crystal & symmetry & system & method & remark & result \\
\hline
triclinic Ni(ClO4)2 & P-1 & - & ML-r2SCAN+U & - & hole mass 11.4 m_e \\
cubic Li2MgGe & P-43m & lithium antisite on the magnesium site & ML-r2SCAN with HSE06 band edges & further charges may be stable & transition level above valence band (0/-1) 0.02 eV \\